Within ML-r²SCAN, LuZnP3SO12 (P1) (temperature: 300) is found to have a directionally averaged lattice thermal conductivity κ_l at 300 K for a monoisotopic composition (Peierls–Boltzmann equation, r2SCAN) of 1.34 W/mK.